ML estimates for known or invented materials.

[ML-r2SCAN] Y3S3Al [Pm-3m]: E_f = -1.8 eV atom⁻¹
[ML-HSE06] BaMg2Bi2 [P-3m1], (02-21) surface, from the bulk band edges: VBM depth below vacuum = 3.8 eV
[ML-HSE06 + spin-orbit coupling] junction between GaP0.125As0.875 and ZnSe0.5S0.5, strained to Ge (001) (remark: this method failed a lab check): band offset VBM(GaAs0.875P0.125) − VBM(ZnS0.5Se0.5) = 1.0 eV
[ML-r2SCAN with hybrid band edges] GaN channel with an a-Dy0.6Zr0.4O1.7 dielectric (remark: a learned potential made the glass; this method failed a lab check; 4f levels left out): electron tunneling barrier = 1.5 eV
[ML-r2SCAN+rVV10] Ba3Al2S6 [P3m1]: estimated bandgap energy = 2.5 eV
[ML-r2SCAN] K2SrSi2O6 [C2/m]: estimated bandgap energy = 4.8 eV
[ML-r2SCAN] LaBi16Sc15O48 [R3]: hole effective mass = 6 mₑ
[ML-r2SCAN+rVV10] trigonal PtSe2(0001)/cubic SrTiO3(100) (remark: this method failed a lab check): work of separation per unit area = 0.5 J/m²
[ML-r2SCAN with HSE06 band edges] In2Ti2O7 [C2/m], F incorporated on the O sublattice, at the allowed chemical potentials that minimize its formation energy (remark: further charges may be stable): formation energy for E_F in the middle of the band gap = -0.6 eV
[ML-HSE06] ZnSiAsP [Cc], Ni incorporated on the Zn sublattice (remark: further charges may be stable): donor level (+/0) above E_v = 0.0 eV
[ML-HSE06] K2GeSe4 [P2_1/c], K vacancy (remark: further charges may be stable): donor level (+/0) above E_v = 0.4 eV
[ML-r2SCAN] BiSbS4 [P-1], neutral Sb vacancy, Sb-rich: energy of formation = 2.2 eV
[ML-r2SCAN with HSE06 band edges] Si(111)–CrSi interface, with interfacial W (remark: this method failed a lab check): Schottky barrier height for electrons = 0.5 eV
[ML-r2SCAN] Ca2Rh3Pd [R-3m], (10-11) surface: WF = 2.7 eV
[ML-r2SCAN] VFe3CuSi2Pt4 [P-3m1]: estimated bandgap energy = 0.0 eV
[ML-r2SCAN] W5B2 [Cmmm], (010) surface: WF = 4.9 eV